Predictions of a model fitted to DFT (not simulated directly).

compound & space group & case & theory & remark & result \\
\hline
tetragonal BaLa3Ag4 & P4/mmm, No. 123 & - & ML-r2SCAN & - & formation energy per atom -0.23 eV/atom \\
antifluorite Rh2P(100)/α-Cr2O3(01-12) junction & - & - & ML-r2SCAN+rVV10 & this method failed a lab check & ideal work of separation (W_sep) 2.40 J m-2 \\
monoclinic Pd8Au2Sn & C2/m, No. 12 & - & ML-r2SCAN & - & plasma frequency 4.16 eV \\
monoclinic LiBaBiMoO6 & P21/m, No. 11 & - & ML-r2SCAN & - & rigidity modulus 18.2 GPa \\
Ga3S4 & P1 & at 300 K & ML-r2SCAN+rVV10 & - & phonon thermal conductivity of the isotopically pure crystal 6.4 W/mK \\
tetragonal ZrNb2SnH6 & I4/mmm, No. 139 & - & ML-PBEsol & - & compression modulus 150 GPa \\
Li2CrAsO6 & Cmcm & - & ML-HSE06 & - & clamped-ion dielectric permittivity ε(∞) 3.77 \\
triclinic KNaAgCl3 & P1, No. 1 & - & ML-HSE06 & - & predicted Eg 4.07 eV \\
Ti6FeS2 & P-62m & - & ML-r2SCAN & - & plasma frequency 2.73 eV \\
tetragonal Sr2LaCd6Cu8Ni4 & I-4c2, No. 120 & - & ML-r2SCAN & - & rigidity modulus 30.3 GPa \\
1L-α-In2Se3 (octahedral In down) on a VTe2 electrode & - & - & ML-r2SCAN+rVV10 & - & rigid work of separation 0.26 J m-2 \\
trigonal CaCu4Al & P3121, No. 152 & - & ML-r2SCAN & - & formation energy per atom -0.17 eV/atom \\